Surrogate-model predictions

## InGaZnO4 in P2/m, Cr_i interstitial beside a hafnium atom occupying a gallium site, an ordered alloy
estimated HSE06 results
defect-pair binding energy for Hf_Ga(+1) + Cr_i(+3) → Hf_Ga–Cr_i(+4): -0.99 eV